compound; space group; case; theory; remark; result
PbHfO3/K0.5Ag0.5SbO3 heterojunction, (001) orientation, at the in-plane lattice constant of BaZrO3; -; -; an ML model of a dielectric-dependent hybrid with spin–orbit coupling; this method failed a lab check; valence band offset of the first layer with respect to the second layer 0.25 eV
Sc3Zr4Ti; Pmm2; (211) surface; ML-DFT-r2SCAN; -; γ_surf 1.59 J/m2
InAsSe; Pnna, No. 52; In vacancy defect (Vac(In)), in the growth that favours it most; ML-r2SCAN+rVV10 with HSE06 band edges; further charges may be stable; midgap formation energy 1.78 eV
amorphous Si0.84Y0.16O0.231N1.126; -; -; ML-r2SCAN+rVV10; a learned potential made the glass; formation energy per atom (E_form) -1.51 eV per atom
LiCu2NbSe4(001) surface; P-42m, No. 111; from the bulk band edges; ML-r2SCAN+rVV10; -; ionization energy 4.23 eV
amorphous 58SiO2-42TiO2 (mol%); -; -; ML-DFT-r2SCAN; a learned potential made the glass; ε_s 7.9
VMn2Fe; F-43m, No. 216; -; ML-DFT-r2SCAN; -; plasma energy 4.10 eV
amorphous W41B34Si25 oxide; -; -; ML-r2SCAN+rVV10; a learned potential made the glass; mass density 3.86 g/cm^3